Approximate values from a learned model for known or invented materials.

We ran ML-DFT (r2SCAN) on Sc4S5 in I4/m and found that its crystal binding energy relative to isolated atoms is 5.60 eV atom⁻¹.

When Ba10AlNi3O19 in I41md is calculated with ML-DFT (r2SCAN), the crystal binding energy relative to isolated atoms is 5.11 eV atom⁻¹.

We ran ML-DFT (r2SCAN) on Hf2NbZn2Pd2As4 in Pm and found that its crystal binding energy relative to isolated atoms is 4.44 eV atom⁻¹.

We ran ML-DFT (r2SCAN) on ZrCo3Zn2 in P4/mmm and found that its crystal binding energy relative to isolated atoms is 3.90 eV atom⁻¹.

We ran ML-r2SCAN+rVV10 on Na2InAlSe4 in I-4 and found that its crystal binding energy relative to isolated atoms is 3.51 eV atom⁻¹.

When Ta5Co2Rh2Ga in P4/mbm is calculated with ML-DFT (r2SCAN), the crystal binding energy relative to isolated atoms is 6.63 eV atom⁻¹.

We ran ML-DFT (r2SCAN) on Y2Rh2Au in P4/mbm and found that its crystal binding energy relative to isolated atoms is 5.34 eV atom⁻¹.

When Ta2MnCo3 in P63/mmc is calculated with ML-DFT (r2SCAN), the crystal binding energy relative to isolated atoms is 5.68 eV atom⁻¹.

When YLiMo2O8 in P-1 is calculated with ML-DFT (r2SCAN), the crystal binding energy relative to isolated atoms is 5.90 eV atom⁻¹.

When TlSi7Sb7 in Fdd2 is calculated with ML-r2SCAN+rVV10, the crystal binding energy relative to isolated atoms is 3.54 eV atom⁻¹.

We ran ML-DFT (r2SCAN) on TaSi in Pnma and found that its crystal binding energy relative to isolated atoms is 6.74 eV atom⁻¹.

We ran ML-r2SCAN+rVV10 on C20H18Br4Cl2Ga2Sr2O2 in P-1 and found that its crystal binding energy relative to isolated atoms is 4.84 eV atom⁻¹.

We ran ML-DFT (r2SCAN) on TiC in P-6m2 and found that its crystal binding energy relative to isolated atoms is 6.95 eV atom⁻¹.

We ran ML-DFT (r2SCAN) on Ni10Zn3Al3 in Pm and found that its crystal binding energy relative to isolated atoms is 4.21 eV atom⁻¹.

When BaMg2As2 in Pnma is calculated with ML-r2SCAN+rVV10, the crystal binding energy relative to isolated atoms is 3.52 eV atom⁻¹.

We ran ML-DFT (r2SCAN) on Cu4Ag2GeTeSe8 in Cmc21 and found that its crystal binding energy relative to isolated atoms is 3.18 eV atom⁻¹.